| formula | theory | remark | ΔE_v (Cd₀.₃₁₂₅Mg₀.₆₈₇₅S₀.₆₂₅Te₀.₃₇₅ relative to GaAs₀.₈₇₅Sb₀.₁₂₅) [eV] |
|---|---|---|---|
| Cd0.3125Mg0.6875S0.625Te0.375/GaAs0.875Sb0.125 on GaAs(110) | ML-HSE06 + SOC | this method failed a lab check | -0.85 |